These calculated values have been blurred a little, so none is exact.

The value we adopt for the approximate r²SCAN+rVV10 with HSE06 band edges VBO (bottom layer relative to the top layer) of SrFI on BiTeCl (remark: this method failed a lab check: barrier for holes) is about 0.05 eV.
Checked the approximate DFT (r2SCAN) highest transition state energy for dopant hopping for Mn migration by the vacancy mechanism in Ni (Fm-3m, fcc, on Ni's site, paired with a vacancy of Ni) and got 0.91 eV.
For the tantalum–hydrogen complex (Ta_Hf–H_i) in polar orthorhombic HfO2 (No. 29) (remark: some electrons of Ta_Hf–H_i(-5) may be the host's own), approximate hybrid DFT (HSE06) gives the (3−/5−) CTL below the CBM as 0.9 eV.
Approximate hybrid DFT (HSE06) puts the pairing energy (energy released on pairing) for neutral pair from neutral constituents for the vacancy–hydrogen complex (V_O–H_i) in wurtzite BeO at about 2.60 eV.
[approximate DFT (r2SCAN)] The band offset shift (Al0.25Ga0.75As − GaAs) for Bi incorporated on the As sublattice at the Al0.25Ga0.75As-on-GaAs(001) interface (1.56×10¹⁴ per cm²) is about 0.00 eV.
The approximate hybrid DFT (HSE06) value of the pairing energy (energy released on pairing) for neutral pair from neutral constituents for F on O's site next to a vacancy of Sr in tetragonal SrTiO3 (I4/mcm) (remark: sensitive to the host's soft mode; the perfect host can distort, which the reference lacks; the host may rearrange around v_Sr(0)) is about 2.3 eV.
